Estimates, from a fitted model

For each compound: ML-estimated fundamental gap [eV]; ML-estimated highest Γ-point phonon frequency [cm⁻¹]
Rb2TeCF7: 3.9, 1171
BaSr1.97Ca0.03Sb2: 1.5, 146
Tl2SnCu2Se4: 1.0, 226
SeNCl: 3.2, 1191
O10Pb2ScTa2Yb: 3.5, 837
Na0.2Ag0.8Br: 2.7, 142
RbBr0.2I0.8: 5.8, 88.9
Cs3Sm1.2In0.8Br9: 3.9, 206